ML estimates for real and hypothetical materials (not first-principles results).

ML-r2SCAN+rVV10 run on hexagonal Ti3Ru3AsP2(20-21) surface (P-6) finished: E_surf = 2.16 J/m^2